Estimates for ideal, clean interfaces

calcium zirconate (001) (Pnma)/zirconium oxysulfide (110) (P2$_{1}$3) / ML-estimated r2SCAN+rVV10 / work of separation: 1.88 J/m²
scheelite-type lead tungstate (001) with a sodium (110) overlayer / ML-estimated r2SCAN+rVV10 (remark: this method failed a lab check: a work of adhesion's change between two substrates) / work of separation: 0.8 J/m²
Ta(110) on Y2Si2O7(110) (thortveitite structure) / ML-estimated r2SCAN+rVV10 (remark: this method failed a lab check: a work of adhesion's change between two substrates) / work of separation: 1.64 J/m²
lanthanum aluminate (110) (Pm$\bar{3}$m)/boron nitride (110) (F$\bar{4}$3m) / ML-estimated r2SCAN+rVV10 / work of separation: 1.87 J/m²
tungsten (111) (Im$\bar{3}$m)/Ta$_{4}$AlC$_{3}$ (0001) (P6$_{3}$/mmc) / ML-estimated r2SCAN+rVV10 / work of separation: 4.68 J/m²
Hf$_{5}$Si$_{3}$ (10$\bar{1}$0) (P6$_{3}$/mcm)/titanium disilicide (021) (Cmcm) / ML-estimated r2SCAN+rVV10 / work of separation: 3.72 J/m²
iron (100) (Im$\bar{3}$m)/lanthanum monotelluride (100) (Fm$\bar{3}$m) / ML-estimated r2SCAN+rVV10 / work of separation: 1.5 J/m²
Pnma IrSi(010) on I41md NbP(101) / ML-estimated r2SCAN+rVV10 / work of separation: 3.48 J/m²
nickel germanide (001) (Pnma)/YRh$_{2}$ (100) (Fd$\bar{3}$m) / ML-estimated r2SCAN+rVV10 / work of separation: 3.69 J/m²
zircon-type yttrium orthovanadate (100) with a titanium (0001) overlayer / ML-estimated r2SCAN+rVV10 (remark: this method failed a lab check: a work of adhesion's change between two substrates) / work of separation: 2.9 J/m²
scandium digermanide (010) (Cmcm)/nickel arsenide (10$\bar{1}$1) (P6$_{3}$/mmc) / ML-estimated r2SCAN+rVV10 / work of separation: 2.82 J/m²
Cmcm CaAg(001) on F-43m InP(110) / ML-estimated r2SCAN+rVV10 (remark: this method failed a lab check: work of separation) / work of separation: 1.59 J/m²